Compound	Functional	Remark	Schottky barrier height for electrons [eV]
Bi (0001)/ML BiOCl junction	ML-r2SCAN+rVV10 with HSE06 band edges	this method failed a lab check	-0.16